## (114)-oriented nickel(II) tungstate surface in #88
ML-r²SCAN+U results
E_surf: 0.77 J m-2

## (201̄)-oriented KEuCo₄P₄ surface in #5
ML-PBEsol results
E_surf: 0.95 J m-2

## LaAsO3 in P21, (001) surface
ML-r²SCAN+D4 results
E_surf: 0.49 J m-2

## Hg4Te3S in R3m, (0001) surface
ML-r²SCAN+rVV10 results
E_surf: 0.22 J m-2